Task: estimate the ML-r²SCAN+U and HSE06 result for Zn<sub>2</sub>Y<sub>2</sub>S<sub>5</sub> (C2/c).
Answer: static dielectric constant κ 12.5

Task: estimate the ML-HSE result for W<sub>2</sub>Mg<sub>3</sub>O<sub>9</sub> (P2<sub>1</sub>/m).
Answer: static dielectric constant κ 6.03